# Learned estimates of DFT results for materials that may not exist (not calculations)

Calculations on monoclinic K$_6$Nb$_4$S$_{25}$ (space group C2/c, monoclinic) with ML-r²SCAN+rVV10 shifted to the HSE06 gap yield a zero-frequency electronic refractive index of 2.34.

Calculations on NiTi15O32 (space group R-3m) with ML-r²SCAN+U shifted to the HSE06 gap yield a zero-frequency electronic refractive index of 2.41.

Calculations on orthorhombic W$_5$H$_6$Br$_2$B$_2$O$_2$ (space group Pnma, orthorhombic) with ML-r²SCAN+rVV10 shifted to the HSE06 gap yield a zero-frequency electronic refractive index of 2.57.

With ML-r²SCAN+rVV10 shifted to the HSE06 gap, we obtain for orthorhombic AlOF (space group Pca2$_1$, orthorhombic) a zero-frequency electronic refractive index of 1.514.

Calculations on rhombohedral Cs$_3$Ag$_3$As$_2$ (space group R$\bar{3}$m, rhombohedral) with ML-r²SCAN+rVV10 shifted to the HSE06 gap yield a zero-frequency electronic refractive index of 2.64.

Calculations on triclinic O$_{34}$H$_{22}$Co$_2$S$_6$ (space group P$\bar{1}$, triclinic) with ML-r²SCAN+rVV10 shifted to the HSE06 gap yield a zero-frequency electronic refractive index of 1.558.

With ML-r²SCAN shifted to the HSE06 gap, we obtain for orthorhombic LaPO$_4$ (space group Pmn2$_1$, orthorhombic) a zero-frequency electronic refractive index of 1.74.

With ML-r²SCAN shifted to the HSE06 gap, we obtain for CdPdF6 (space group R-3) a zero-frequency electronic refractive index of 1.76.

Calculations on ScI2Br (space group C2/m) with ML-r²SCAN+rVV10 shifted to the HSE06 gap yield a zero-frequency electronic refractive index of 2.13.

With ML-r²SCAN shifted to the HSE06 gap, we obtain for rhombohedral CaMgN$_2$ (space group R$\bar{3}$m, rhombohedral) a zero-frequency electronic refractive index of 2.33.

Calculations on kieserite-type MnSeO$_4$·H$_2$O with ML-r²SCAN+U shifted to the HSE06 gap yield a zero-frequency electronic refractive index of 1.70.

With ML-r²SCAN shifted to the HSE06 gap, we obtain for monoclinic Cs$_{10}$Ce$_3$Hf$_2$U$_5$N$_{20}$ (space group P2/m, monoclinic) a zero-frequency electronic refractive index of 2.48.

With ML-r²SCAN shifted to the HSE06 gap, we obtain for LiCaCdAgP2 (space group P1) a zero-frequency electronic refractive index of 3.20.

With ML-r²SCAN+rVV10 shifted to the HSE06 gap, we obtain for triclinic C$_{13}$H$_9$ClCr$_2$N$_4$ (space group P$\bar{1}$, triclinic) a zero-frequency electronic refractive index of 2.00.

Calculations on monoclinic ordered SrI$_{1.5}$Cl$_{0.5}$ (space group C2/m, monoclinic) with ML-r²SCAN+rVV10 shifted to the HSE06 gap yield a zero-frequency electronic refractive index of 1.83.

With ML-r²SCAN+rVV10 shifted to the HSE06 gap, we obtain for monoclinic Ag$_2$Zn$_3$Br$_8$ (space group C2/m, monoclinic) a zero-frequency electronic refractive index of 1.97.

Calculations on rhombohedral Te$_2$S (space group R3m, rhombohedral) with ML-r²SCAN shifted to the HSE06 gap + SOC yield a zero-frequency electronic refractive index of 4.75.

With ML-r²SCAN shifted to the HSE06 gap, we obtain for Li3YB2Mo6O24 (space group R-3) a zero-frequency electronic refractive index of 1.91.

With ML-r²SCAN+U shifted to the HSE06 gap, we obtain for monoclinic PbMn(PO$_4$)$_2$ (space group C2/m, monoclinic) a zero-frequency electronic refractive index of 2.04.

Calculations on orthorhombic Cu$_2$Se (space group Pnnm, orthorhombic) with ML-r²SCAN+rVV10 shifted to the HSE06 gap yield a zero-frequency electronic refractive index of 3.59.

With ML-r²SCAN shifted to the HSE06 gap, we obtain for monoclinic Na$_2$InIrS$_4$ (space group P2/c, monoclinic) a zero-frequency electronic refractive index of 2.62.

Calculations on trigonal ordered RbYSe$_{1.5}$S$_{0.5}$ (space group P3m1, trigonal) with ML-r²SCAN+rVV10 shifted to the HSE06 gap yield a zero-frequency electronic refractive index of 2.22.

With ML-r²SCAN+U shifted to the HSE06 gap, we obtain for Br6 Cs1 Tl2 U1 (space group R3, #146) a zero-frequency electronic refractive index of 1.85.

With ML-r²SCAN+rVV10 shifted to the HSE06 gap, we obtain for monoclinic C$_{10}$H$_{20}$ClPO$_3$ (space group Cc, monoclinic) a zero-frequency electronic refractive index of 1.592.

With ML-r²SCAN+rVV10 shifted to the HSE06 gap, we obtain for monoclinic RbCrP$_2$Se$_5$Te$_2$ (space group C2, monoclinic) a zero-frequency electronic refractive index of 2.71.

With ML-r²SCAN+rVV10 shifted to the HSE06 gap, we obtain for Ag8P3Au4Br2Cl (space group R-3m) a zero-frequency electronic refractive index of 2.92.

With ML-r²SCAN shifted to the HSE06 gap, we obtain for trigonal BaTeSe$_3$ (space group P3m1, trigonal) a zero-frequency electronic refractive index of 3.33.

With ML-r²SCAN shifted to the HSE06 gap + SOC, we obtain for monoclinic MnPS$_3$ (space group P2$_1$/c, monoclinic) a zero-frequency electronic refractive index of 2.36.

Calculations on triclinic Cs$_5$K$_3$ScAg$_2$SbCl$_{14}$ (space group P$\bar{1}$, triclinic) with ML-r²SCAN shifted to the HSE06 gap + SOC yield a zero-frequency electronic refractive index of 1.77.

Calculations on Rb2NaNp3O12 (space group R-3m) with ML-r²SCAN shifted to the HSE06 gap + SOC yield a zero-frequency electronic refractive index of 2.02.

Calculations on CaY₃Ag₅RuF₂₀ (space group P1, no. 1) with ML-r²SCAN shifted to the HSE06 gap yield a zero-frequency electronic refractive index of 1.66.

Calculations on Y2SnS4 (space group C2/m) with ML-r²SCAN+rVV10 shifted to the HSE06 gap yield a zero-frequency electronic refractive index of 2.70.